## Er(SeH)2Br (space group P21/m)
ML-r2SCAN+rVV10 results
remark: 4f levels left out
estimated bandgap energy: 2.16 eV

## tetragonal Al<sub>2</sub>V<sub>2</sub>Mn<sub>2</sub>NiW (space group P-4m2, no. 115)
ML-r²SCAN results
estimated bandgap energy: 0.00 eV

## tetragonal AgIn<sub>8</sub>Pu<sub>4</sub>Li<sub>3</sub>Br<sub>24</sub> (space group P-4, no. 81)
ML-r2SCAN+U results
estimated bandgap energy: 1.36 eV

## hexagonal GaGeAsSe (space group P6<sub>3</sub>mc, no. 186)
ML-r2SCAN+rVV10 results
estimated bandgap energy: 0.80 eV

## rhombohedral PdRu<sub>3</sub>Y<sub>2</sub> (space group R-3m, no. 166)
ML-r²SCAN results
estimated bandgap energy: 0.00 eV

## BaAl15TcC9 (space group P-62m)
ML-r²SCAN results
estimated bandgap energy: 0.00 eV

## trigonal HgSm<sub>6</sub>Ge<sub>2</sub>S<sub>14</sub> (space group P3, no. 143)
ML-r²SCAN results
remark: 4f levels left out
estimated bandgap energy: 2.05 eV

## cubic Cr<sub>2</sub>CoSe<sub>4</sub> (space group P-43n, no. 218)
ML-r²SCAN results
estimated bandgap energy: 0.27 eV

## K2CrBr4 (space group P4/mmm)
ML-r2SCAN+U+rVV10 results
estimated bandgap energy: 1.74 eV

## orthorhombic Be<sub>2</sub>ZnSe<sub>3</sub> (space group Cmc2<sub>1</sub>, no. 36)
ML-r2SCAN+rVV10 results
estimated bandgap energy: 3.47 eV

## tetragonal Hf<sub>2</sub>Mn<sub>3</sub>Sn<sub>3</sub>SbIr<sub>3</sub> (space group P4/mmm, no. 123)
ML-r²SCAN results
estimated bandgap energy: 0.00 eV

## K2SrCaThO7 (space group P2/m)
ML-r²SCAN results
estimated bandgap energy: 0.94 eV

## monoclinic Ca<sub>3</sub>K<sub>4</sub>Cs<sub>2</sub>Br<sub>6</sub>Cl<sub>6</sub> (space group P2, no. 3)
ML-r2SCAN+rVV10 results
estimated bandgap energy: 5.22 eV

## hexagonal Sn<sub>2</sub>Ga<sub>3</sub>CuY<sub>3</sub> (space group P-62m, no. 189)
ML-r²SCAN results
estimated bandgap energy: 0.00 eV

## orthorhombic Nb<sub>2</sub>Mg<sub>5</sub>In (space group Immm, no. 71)
ML-r²SCAN results
estimated bandgap energy: 0.00 eV

## tetragonal In<sub>3</sub>ZnPt<sub>4</sub> (space group P4/mmm, no. 123)
ML-r²SCAN results
estimated bandgap energy: 0.00 eV